{"formula": "Cs2CuICl6", "sg": "#15", "xc": "ML-r2SCAN+rVV10", "E_f [eV per atom]": -1.28}
{"formula": "Zr2TaC3", "sg": "Cmmm", "xc": "ML-r²SCAN", "E_f [eV per atom]": -0.92}